{"formula": "CuLaSTe", "sg": "R-3m, #166", "xc": "ML-r2SCAN+rVV10", "incompressibility [GPa]": 60}
{"formula": "Ag4Ga2Zn5", "sg": "C2/m, #12", "xc": "ML-DFT (r2SCAN)", "incompressibility [GPa]": 89}
{"formula": "Ga13In3Ir6La2Zn", "sg": "Cm, #8", "xc": "ML-DFT (r2SCAN)", "incompressibility [GPa]": 115}
{"formula": "Ga4Sb4SeZn", "sg": "R3m, #160", "xc": "ML-r2SCAN+rVV10", "incompressibility [GPa]": 57}
{"formula": "Ta3Al10NiOs12", "sg": "P2/m", "xc": "ML-DFT (r2SCAN)", "incompressibility [GPa]": 262}
{"formula": "IrNiTaZn", "sg": "F-43m, #216", "xc": "ML-DFT (r2SCAN)", "incompressibility [GPa]": 235}
{"formula": "La8SnTh5", "sg": "Pbcn, #60", "xc": "ML-DFT (r2SCAN)", "incompressibility [GPa]": 36}
{"formula": "ClHOZn", "sg": "Pnma, #62", "xc": "ML-r2SCAN+U+rVV10", "incompressibility [GPa]": 42}
{"formula": "S3Sb4", "sg": "Pnma, #62", "xc": "ML-r2SCAN+D4", "incompressibility [GPa]": 16}
{"formula": "N4NaNb3", "sg": "P6_3/mmc, #194", "xc": "ML-DFT-LDA", "incompressibility [GPa]": 228}
{"formula": "Hf2AlCo2", "sg": "Immm", "xc": "ML-DFT (r2SCAN)", "incompressibility [GPa]": 155}
{"formula": "Bi3Mg4P2S3", "sg": "C2, #5", "xc": "ML-r2SCAN+rVV10", "incompressibility [GPa]": 48}